Output of a DFT surrogate (not calculations)

- triclinic Cu7(PO4)6 [P-1, triclinic]: ML-r2SCAN+U shifted to the HSE06 gap limiting efficiency of a 0.5-micrometre-thick solar cell based on the direct absorption spectrum 29 %
- monoclinic Sr2Ca3Cu2 [C2/m, monoclinic]: ML-r2SCAN single-crystal elastic constant C44 13 GPa
- triclinic Zr2MnFe2Ge4N4O10 [P-1, triclinic]: ML-r2SCAN estimated direct-gap volume deformation potential a_V 1.9 eV
- monoclinic Al8Cu4Ag3Au3 [P2/m, monoclinic]: ML-revTPSS calculated density 8.5 g/cm³
- orthorhombic Rb3AlSb2 [Ibam, orthorhombic]: ML-r2SCAN+rVV10 electron effective mass m_e* along the c direction 0.19 m0
- tetragonal ordered Y3In0.5Al0.5 [P4/mmm, tetragonal]: ML-r2SCAN product of resistivity and electron mean free path along the least favourable axis 26 ×10⁻¹⁶ Ω m²
- monoclinic Na5SiAs3 [P21/c, monoclinic]: ML-r2SCAN+rVV10 vibrational free energy F_vib at T = 600 K -169 meV/atom
- orthorhombic CaYAgTe2Se [Cmcm, orthorhombic]: ML-r2SCAN binding energy E_pol of a hole polaron 25 meV
- Mg2Pd6P [P2]: ML-r2SCAN reflectivity for light of wavelength 650 nm 59 %
- SrMgMn4 [F-43m]: ML-r2SCAN D(E_F) 0.58 per eV per atom
- PrZnSn [P63/mmc]: ML-r2SCAN first (lowest) plasmon energy 13 eV
- orthorhombic Mg8Zn2In [Immm, orthorhombic]: ML-r2SCAN ε_2^inter(1.5 eV) 51
- AlCu2Ga [P4/mmm]: ML-r2SCAN ε_2^inter(1.5 eV) 44
- Ba6CuZr(BO3)6 [R-3]: ML-r2SCAN vibrational free energy F_vib at T = 600 K -36 meV/atom
- Mn2BEr3S8 [R-3m]: ML-r2SCAN (remark: 4f levels left out) estimated direct-gap volume deformation potential a_V 3.5 eV
- tetragonal Fe2MoO6 [P42/mnm, tetragonal]: ML-HSE06, on the structure from r2SCAN+U, of the electrons alone, at long wavelengths n_max − n_min 0.15
- CoAl on a 3C-SiC(001) substrate: ML-r2SCAN with HSE06 band edges (remark: this method failed a lab check) E_F − E_v at the interface 1.7 eV
- monoclinic BaSnO2 [P21/c, monoclinic]: ML-r2SCAN inverse volume compressibility 46 GPa
- NbV4W5 [P4/mmm]: ML-r2SCAN minimum plasma frequency 6.1 eV
- hexagonal LaIn5 [P6/mmm, hexagonal]: ML-r2SCAN ε_2^inter(0.75 eV) 80
- tetragonal Ca(GaH4)2 [I-42d, tetragonal]: ML-r2SCAN shifted to the HSE06 gap Abbe coefficient 27
- orthorhombic Ba5Ca5Zn2Sn2As12 [Pbam, orthorhombic]: ML-r2SCAN calculated density 5.0 g/cm³
- trigonal Y3Sc4S8 [P3112, trigonal]: ML-r2SCAN+rVV10 minimum plasma frequency 3.4 eV
- rhombohedral SrGeF6 [R-3, rhombohedral], 300 K: ML-r2SCAN+U phonon frequency at which cumulative κ_lat reaches 50% of the total 48 cm⁻¹
- ZnTa2Ir2 [P4/mbm]: ML-r2SCAN estimated band gap with SOC 0.0 eV
- orthorhombic Hf2ZrMo8 [Cmce, orthorhombic]: ML-r2SCAN reflectivity for light of wavelength 633 nm 61 %
- monoclinic La2AgTaAs4 [P2/m, monoclinic]: ML-r2SCAN ε_2^inter(1 eV) 17
- monoclinic K5Ta2Nb3O10F10 [Pc, monoclinic]: ML-r2SCAN, of the electrons alone, at long wavelengths n_max − n_min 0.29
- orthorhombic BaAu2SiS4(0 1 0) slab [C2221, orthorhombic]: ML-r2SCAN+rVV10 estimated energy gap at the surface 1.5 eV
- triclinic CsSnSe3 [P-1, triclinic], selenium-site fluorine (F(Se)), defect formation energy minimized over growth conditions: ML-r2SCAN+rVV10 with HSE06 band edges (remark: further charges may be stable) charge-state +1 formation energy (E_F at the VB maximum) -0.1 eV
- MgMn2Al9H3 [Pm]: ML-r2SCAN magnitude of the spin polarisation P at the Fermi energy 1 %
- triclinic Sr2InHfS6 [P-1, triclinic]: ML-r2SCAN mean sound velocity v_m 2.6 km s⁻¹